Al7Ag2Y2Ac in R3 was studied in ML-DFT (r2SCAN), where its B/G equals 1.56.